crystal	symmetry	system	method	remark	result
ScAlTeS	Cc	-	ML-r²SCAN	without LO-TO splitting	highest phonon wavenumber at q = 0 (without LO–TO splitting) 416 cm^-1
Hg2SiO4	I-42d	substitutional Tb impurity at the Hg site (TbHg)	ML-HSE06	further charges may be stable; 4f levels left out	ε(0/+1) − Ev 2.10 eV
a-SiO2/a-HfO2 interface with Dy–Pa oxide interlayer (cation ratio 50:50)	-	-	ML-r²SCAN	a learned potential made the glass; this method failed a lab check; the HfO2 is largely crystalline	threshold voltage shift -0.183 V
Pnma SrNbO3(010) on Fm-3m PbPo(100)	-	-	ML-r²SCAN+rVV10	this method failed a lab check	work of separation (WoS) 1.05 J/m^2
Fe4Al6Mn2O17	P4_2/m	-	ML-r²SCANh	-	high-frequency dielectric constant ε∞ 4.11
Ga2InZn2Mg12As4	P1	-	ML-PBEsol	-	estimated Eg 0.00 eV
Ru5Cr	Cm	Ru vacancy migration, path: the easiest	ML-r²SCAN on a learned potential's paths	-	migration energy 1.86 eV
MnMgRb2H6	P-3m1	-	ML-r²SCAN	-	hole effective mass 16.9 m_e
ZnNa2O2	P2_1/c	-	ML-r²SCAN	-	isotope-pure κph at T = 300 K, averaged over directions (BTE, r2SCAN) 2.82 W/m-K
BiMg4CaSrSb3	P2_1/m	-	ML-HSE06	-	estimated Eg 1.10 eV
Al3N2	R-3m	neutral N vacancy, N-rich	ML-r²SCAN	-	ΔEf 3.78 eV
Ta3C2	R-3m	-	ML-r²SCAN	-	resistivity ρ at 300 K 13.3 μΩ·cm
Ru2AsGa	Fm-3m	-	ML-PBEsol	-	resistivity ρ at 300 K 9.2 μΩ·cm
AlGaSiO4	Pna2_1	interstitial O (O_{i})	ML-HSE06	further charges may be stable	ε(0/+1) − Ev 0.80 eV
I4mm Pb2ZrTiO6(110) [perovskite (100)] on P42/nmc Zn3P2(001)	-	-	ML-r²SCAN+rVV10	this method failed a lab check	work of separation (WoS) 0.99 J/m^2
Pm-3m HoMg (110) on a P-3m1 CaI2 (0001) substrate	-	-	ML-r²SCAN+rVV10	this method failed a lab check	work of separation (WoS) 0.24 J/m^2